Surrogate-model predictions

crystal  symmetry  case  method  binding energy (positive if they attract) (between neutral defects) [eV]
monoclinic HfO2  P21/c  Be_Hf-Li_i pair  ML-estimated DFT-HSE06  5.54